Rough figures, taken from calculations and perturbed at random

α-Al2O3, C_Al substitution by approximate HSE06 (remark: the host may rearrange around C_Al(-3)) → transition level above valence band (-1/-3) 6.12 eV
4H-SiC, 1NN complex of substitutional Al on the Si site with Mg at a site normally held by Si by approximate HSE06 → binding energy (positive if they attract) (Al_Si(-1) + Mg_Si(+1) → Al_Si–Mg_Si(0)) 0.15 eV
monoclinic HfO2, La on Hf's site next to Si on Hf's site by approximate HSE06 (remark: the host may rearrange around La_Hf–Si_Hf(+2)) → thermodynamic charge transition level (+2/0) from the valence band 0.49 eV
α-quartz SiO2, extra F atom between lattice sites with the P_Si substitutional defect as its nearest neighbour by approximate HSE06 (remark: P_Si–F_i(0) is lower with its parts further apart) → thermodynamic +1/0 level above the valence band 0.8 eV
wurtzite GaN (space group P63mc), hydrogen interstitial next to an extra, interstitial hydrogen atom by approximate HSE06 → energy released by the reaction H_i(+1) + H_i(+1) → H_i–H_i(+2) 0.03 eV
monoclinic ZrO2, F on O's site next to a vacancy of O by approximate HSE06 → binding energy (positive if they attract) (F_O(+1) + v_O(0) → F_O–v_O(+1)) -0.23 eV
silicon, 1NN complex of one Ni atom in an interstitial position with Ge at a site normally held by Si by approximate HSE06 (remark: Ge_Si–Ni_i(+1) is lower with its parts further apart) → energy gain upon Ge_Si(0) + Ni_i(0) + h⁺ → Ge_Si–Ni_i(+1) -0.21 eV